Surrogate-model predictions

crystal  system  functional  migration barrier [eV]
zinc blende InP  Ru interstitial migration, q=+2  estimated DFT (r2SCAN)  1.34
zinc blende CdTe  Co interstitial migration, q=+2  surrogate hybrid DFT (HSE06)  0.48